{"compound": "monolayer SnS2 on Cr(110)", "method": "ML-r²SCAN+rVV10 with HSE06 band edges", "remark": "this method failed a lab check", "electron barrier [eV]": 0.99}